Machine-learning estimates, not calculations

With ML-DFT-HSE06, we obtain for the (O_i–Mg_Hf) defect complex in monoclinic HfO2 (remark: shallow levels aren't counted) a (1+/0) level relative to the valence band maximum of 0.83 eV.

Calculations on the (P_Zr–Cl_O) defect complex in monoclinic ZrO2 (P21/c) with ML-estimated DFT-HSE06 (remark: shallow levels aren't counted) yield a (4+/2+) level relative to the valence band maximum of 0.43 eV.

With ML-DFT-HSE06, we obtain for the (Sn_Si–Sc_Si) defect complex in α-quartz SiO2 (P3221) (remark: shallow levels aren't counted) an acceptor ionization energy (0/1-) of 1.71 eV.

Calculations on the (Cr_i–Hf_In) defect complex in bixbyite In2O3 with estimated DFT-HSE06 (remark: shallow levels aren't counted) yield a (2+/1+) level relative to the valence band maximum of 2.08 eV.

Calculations on the (Be_i–W_Si) defect complex in zinc-blende SiGe (an ordered alloy) with ML-estimated DFT-HSE06 (remark: shallow levels aren't counted) yield a (1+/0) level relative to the valence band maximum of 0.62 eV.

Calculations on interstitial F next to interstitial vanadium (V, which isn't a vacancy) in zinc-blende GaP (F-43m) with ML-estimated DFT-HSE06 (remark: shallow levels aren't counted) yield an acceptor ionization energy (0/1-) of 2.09 eV.

Calculations on the (Mg_Al–Fe_Al) defect complex in wurtzite AlN with ML-predicted DFT-HSE06 (remark: shallow levels aren't counted) yield a (1-/2-) level relative to the valence band maximum of 3.98 eV.

With ML-DFT-HSE06, we obtain for the (H_i–Ni_Ga) defect complex in β-Ga2O3 (remark: shallow levels aren't counted) a (1+/0) level relative to the valence band maximum of 0.9 eV.